These calculated values have been blurred a little, so none is exact

Calculations on Ga on Zn's site next to a vacancy of In in InGaZnO4 (P2/m) (an ordered alloy) with approximate HSE06 hybrid DFT (remark: Ga_Zn–v_In can rearrange into a lower defect) yield a binding energy of the complex ((Ga_Zn–Va_In)′ formed from Ga_Zn^{•} + Va_In′′, isolated defects minus complex) of 0.81 eV.
Calculations on Al on Ge's site next to Si on Ge's site in α-quartz GeO2 (P3121) with approximate HSE06 hybrid DFT yield a binding energy of the complex (Fermi energy at the conduction band edge, isolated defects minus complex) of -0.2 eV.
Calculations on Cd on Ga's site next to P on N's site in wurtzite GaN (P63mc) with approximate HSE06 hybrid DFT (remark: Cd_Ga–P_N can rearrange into a lower defect) yield a binding energy of the complex ((Cd_Ga–P_N)′ formed from Cd_Ga′ + P_N^{×}, isolated defects minus complex) of -0.31 eV.
Calculations on S on O's site next to interstitial O in monoclinic HfO2 (P21/c) with approximate HSE06 hybrid DFT yield a binding energy of the complex (Fermi energy at the conduction band edge, isolated defects minus complex) of 0.52 eV.
Calculations on substitutional zinc next to the carbon interstitial in diamond cubic silicon with approximate HSE06 hybrid DFT (remark: Zn_Si–C_i can rearrange into a lower defect) yield a binding energy of the complex ((Zn_Si–C_i)′′ formed from Zn_Si′′ + C_i^{×}, isolated defects minus complex) of 0.62 eV.
With approximate HSE06 hybrid DFT, we obtain for nitrogen incorporated on the oxygen sublattice next to sodium incorporated on the tin sublattice in α-stannous oxide a binding energy of the complex ((N_O–Na_Sn)′′ formed from N_O′ + Na_Sn′, isolated defects minus complex) of -1.16 eV.
Calculations on substitutional phosphorus next to a carbon self-interstitial in cubic diamond (carbon) with approximate HSE06 hybrid DFT yield a binding energy of the complex ((P_C–C_i)^{••} formed from P_C^{•} + C_i^{•}, isolated defects minus complex) of -0.19 eV.
Calculations on sulfur incorporated on the oxygen sublattice next to the sodium interstitial in alpha-quartz silicon dioxide with approximate HSE06 hybrid DFT yield a binding energy of the complex (neutral pair from neutral constituents, isolated defects minus complex) of 0.51 eV.
With approximate HSE06 hybrid DFT, we obtain for Zr on Sc's site next to interstitial H in cubic Sc2O3 (Ia-3) a binding energy of the complex ((Zr_Sc–H_i)^{••} formed from Zr_Sc^{•} + H_i^{•}, isolated defects minus complex) of 0.28 eV.
Calculations on beryllium incorporated on the boron sublattice next to beryllium incorporated on the boron sublattice in zinc-blende boron nitride with approximate HSE06 hybrid DFT (remark: a level of Be_B–Be_B(0) may be missing) yield a binding energy of the complex ((Be_B–Be_B)^{×} formed from Be_B′ + Be_B′ + 2 h⁺, isolated defects minus complex) of 0.96 eV.
With approximate HSE06 hybrid DFT, we obtain for aluminum incorporated on the zirconium sublattice next to tantalum incorporated on the hafnium sublattice in ordered Hf0.5Zr0.5O2 (No. 7) (ordered alloy) a binding energy of the complex ((Al_Zr–Ta_Hf)′ formed from Al_Zr′ + Ta_Hf^{×}, isolated defects minus complex) of -0.32 eV.
With approximate HSE06 hybrid DFT, we obtain for S on N's site next to Ti on Al's site in wurtzite AlN (P63mc) a binding energy of the complex ((S_N–Ti_Al)^{•} formed from S_N^{•} + Ti_Al^{×}, isolated defects minus complex) of 0.54 eV.
With approximate HSE06 hybrid DFT, we obtain for copper incorporated on the gallium sublattice next to a vacant arsenic site in zinc-blende gallium(III) arsenide (No. 216) (remark: v_As can rearrange into a lower defect) a binding energy of the complex ((Cu_Ga–Va_As)′ formed from Cu_Ga′′ + Va_As^{•}, isolated defects minus complex) of 1.19 eV.
Calculations on aluminum incorporated on the silicon sublattice next to scandium incorporated on the silicon sublattice in 4H-silicon carbide (No. 186) with approximate HSE06 hybrid DFT yield a binding energy of the complex ((Al_Si–Sc_Si)^{×} formed from Al_Si^{×} + Sc_Si^{×}, isolated defects minus complex) of 0.68 eV.
With approximate HSE06 hybrid DFT, we obtain for lanthanum incorporated on the aluminum sublattice next to magnesium incorporated on the aluminum sublattice in alpha-aluminum oxide (No. 167) a binding energy of the complex ((La_Al–Mg_Al)^{×} formed from La_Al^{•} + Mg_Al′, isolated defects minus complex) of 0.68 eV.
Calculations on P on In's site next to P on In's site in zinc-blende InP (F-43m) with approximate HSE06 hybrid DFT yield a binding energy of the complex ((P_In–P_In)′′ formed from P_In^{×} + P_In^{×} + 2 e⁻, isolated defects minus complex) of 1.07 eV.